We used a machine-learned model to estimate what the named method would give for every value below; these are not calculations or measurements. Some random noise has been added.

Going by surrogate r2SCAN+rVV10, the relaxed separation energy per unit area for the Cr(110)/Sn-ended Zr2SnC(0001) (211 MAX structure) boundary decorated with Cl at a dose of 4.1e14 cm^-2 (remark: this method has passed no lab check, and failed one on pairs that react) should be 0.62 J/m².
[surrogate r2SCAN+rVV10] The relaxed work of separation (impurity left on the energetically preferred surface) for an interface holding C at 6.5 atoms per nm² between Ni(001) and Ga2O3(010) (β-gallia structure) (remark: this method failed a lab check: a work of adhesion's change between two substrates) is 1.72 J/m2.
The value we adopt for the surrogate r2SCAN+rVV10 interfacial work of separation (both surfaces relaxed, impurity retained by the one that binds it more strongly) of the TiN(001)/Zr-ended SrZrO3(010) (orthorhombic perovskite structure) junction incorporating S at a dose of 4.5e14 cm^-2 (remark: this method failed a lab check: a work of adhesion's change between two substrates) is about 0.8 J/m².
Evaluating the relaxed interfacial work of separation for Cu(111) bonded to TaN-ended TaN(11-21) (ε-TaN structure) with 8.6e14 Al atoms per square centimetre in between (remark: this method has passed no lab check, and failed one on pairs that react) with surrogate r2SCAN+rVV10 gives 2.98 J/m².
